Predictions of a model fitted to DFT (not calculations):

crystal	space group	system	method	remark	result
MoNi₂Fe₂BaN₆	No. 38	-	ML-r2SCAN meta-GGA	-	formation energy per atom -0.3 eV/atom
(100)-oriented Al₂ZnSe₄ surface	No. 82	from the bulk band edges	ML-r2SCAN+rVV10	-	valence band maximum below the vacuum level 7.1 eV
a-GaSbSe (atomic ratio Ga:Sb:Se = 25:26:49)	-	-	ML-r2SCAN with HSE06's shift	a learned potential made the glass; this method failed a lab check	predicted E_Tauc 1.0 eV
Mo (110)/monolayer InSe junction	-	-	ML-r2SCAN+rVV10 with HSE06 band edges	this method failed a lab check	electron injection barrier 1.0 eV
SnTi₂N	No. 63	-	ML-r2SCAN meta-GGA	-	predicted band gap Eg 0.0 eV
(001)-oriented Ti₉La₂GeTe₇ surface	No. 15	-	an ML model of the study of adsorption in HSE06+D4 (starting from r2SCAN's structures)	-	ΔE_ads(H₂O) at the HSE06-D4 level -1.1 eV
Sr4PPt5Rh5Au3	P4mm	-	ML-r2SCAN meta-GGA	-	predicted band gap Eg 0.0 eV
Hg₀.₆₈₇₅Mg₀.₃₁₂₅S/InP₀.₇₅Sb₀.₂₅ interface grown on InP(001)	-	-	ML-HSE06 with spin–orbit coupling	this method failed a lab check	conduction band offset ΔEc (positive if lower in Hg₀.₆₈₇₅Mg₀.₃₁₂₅S) 0.5 eV
Rh6GaAs	P4/mmm	(113) surface	ML-r2SCAN meta-GGA	-	work function Φ 4.7 eV
GaNa₂KF₆	No. 146	-	ML-r2SCAN meta-GGA	-	static dielectric constant 5.8
(101)-oriented Ni₇Mg₂La₂Ge₇ surface	No. 129	-	ML-DFT (PBEsol)	-	surface energy per unit area 1.3 J m-2
ZrSiTe/monolayer GaSe junction	-	-	ML-r2SCAN+rVV10 with HSE06 band edges	this method failed a lab check	electron injection barrier 1.6 eV
PrBi2O4Cl	P4/mmm	-	ML-r2SCAN meta-GGA	without LO-TO splitting	highest Γ-point phonon frequency 519 cm⁻¹
Ag₂ZnSnS₄ (103)/GdAlO₃ (001) interface	-	-	ML-r2SCAN+rVV10 with HSE06 band edges	4f levels left out	valence band offset ΔEv (positive if lower in GdAlO₃) 2.2 eV
amorphous Si6Ge8Te86	-	-	ML-r2SCAN with HSE06's shift	a learned potential made the glass; this method failed a lab check	predicted E_Tauc 0.6 eV
(011̄2)-oriented Lu₄Sr₃O₉ surface	No. 155	-	ML-RPBE	-	RPBE adsorption energy of Cl -0.7 eV
a-Al–Zr–O (35.3 at.% Al, 3.9 at.% Zr and 60.8 at.% O)	-	-	ML-r2SCAN+rVV10	a learned potential made the glass	volumetric mass density 3.5 g/cc
a-GeSiTeSe (atomic ratio Ge:Si:Te:Se = 38:7:27:28)	-	-	an ML model of a learned potential	-	volumetric mass density 4.7 g/cc
(110)-oriented Ir₄LaCaSi₄ surface	No. 123	-	ML-RPBE	-	RPBE adsorption energy of C 2.3 eV
Ge (110) covered by Nb₃Sb	-	-	ML-r2SCAN meta-GGA	-	specific interfacial energy 0.8 J m-2
SnV₅K₃O₁₆	No. 135	-	ML-r2SCAN+rVV10, quasi-harmonic to first order	-	mean linear thermal expansion coefficient at room temperature from r2SCAN 13 ppm/K
In₄AsP₃	No. 38	B_P defect	ML-r2SCAN+rVV10 with HSE06 band edges	further charges may be stable	trap level Et − Ev (0/−) 0.2 eV
amorphous Al oxynitride with 21% N	-	-	ML-r2SCAN meta-GGA	a learned potential made the glass	εs 9
monolayer Sb2Te3 on CuZn(110)	-	-	ML-r2SCAN+rVV10 with HSE06 band edges	this method failed a lab check	electron injection barrier -0.3 eV
TaCuO₃	No. 12	-	ML-GW (G0W0@r2SCAN)	-	predicted band gap Eg 2.7 eV
a-Lu–Y–O (27.2 at.% Lu, 12.8 at.% Y and 60 at.% O)	-	-	ML-r2SCAN+rVV10	a learned potential made the glass	volumetric mass density 7.9 g/cc
Cs₂Bi₂Sb₂Te₄PbSe₆	No. 115	at 300 K	ML-r2SCAN+rVV10	-	monoisotopic lattice thermal conductivity 0.4 W/(m K)
Sr12Zn3CuSn12	P-4	-	ML-r2SCAN meta-GGA	-	predicted band gap Eg 0.0 eV
3C-SiC (100) covered by Pd₃P	-	-	ML-r2SCAN with HSE06 band edges	this method failed a lab check	electron injection barrier 0.6 eV
C₁₀H₉N₃OS	No. 2	-	ML-G0W0 with spin-orbit coupling	-	predicted band gap Eg 4.5 eV
Ba₃As₂	No. 62	-	ML-r2SCAN meta-GGA	without LO-TO splitting	highest Γ-point phonon frequency 151 cm⁻¹
Ba₄Nb₁₂Si₂Bi₃Sb₁₃	No. 147	-	ML-r2SCAN meta-GGA	-	bulk modulus 65 GPa